Estimated by a model fitted to DFT

ML-r2SCAN gives mobile interstitial Be, q = 0 in In0.5Ga0.5As, with In and Ga in alternate (001) planes (the real alloy is mostly random) a migration barrier of 0.88 eV. ML-HSE06 predicts that diffusing W interstitials in charge state +2 in SiC in P63mc (4H) has a long-range migration barrier of 2.89 eV. estimated r2SCAN predicts that Ti on interstitial sites, q = +3 in HfO2 (polar orthorhombic) has a long-range migration barrier of 2.72 eV. ML-r2SCAN predicts that Au_int [-1] in orthorhombic YF3 has a migration enthalpy of 0.92 eV. estimated r2SCAN gives N in interstitial configuration, q = +2 in GeO2 (rutile) a migration barrier of 1.26 eV. estimated r2SCAN predicts that the -4 state of Ge_Zr + V_Zr complex in ZrO2 in P42/nmc (tetragonal) has a hopping barrier for long-range diffusion of 2.83 eV. surrogate r2SCAN predicts that the O interstitial with charge 0 in AlAs in F-43m (zinc-blende) has a long-range migration barrier of 2.09 eV. ML-estimated HSE06 predicts that the 0 state of mobile interstitial Cd in zinc-blende GaAs has a migration enthalpy of 0.86 eV. estimated HSE06 gives migration of interstitial Ta in TiO2 in I41/amd (anatase, charge +5) a kinetic barrier to long-range diffusion of 2.34 eV. ML-estimated r2SCAN gives the -1 state of Cl on the N site paired with a N vacancy in BN in F-43m (zinc-blende) a rate-limiting migration barrier of 7.32 eV. ML-r2SCAN gives diffusing Pd interstitials in charge state +1 in Ge (diamond-cubic) a rate-limiting migration barrier of 0.18 eV. estimated HSE06 predicts that migration of interstitial As in Al2O3 in R-3c (corundum, charge +1) has a migration barrier of 2 eV. ML-predicted HSE06 gives the 0 state of mobile interstitial Ge in β-Ga2O3 a diffusion barrier of 0.61 eV.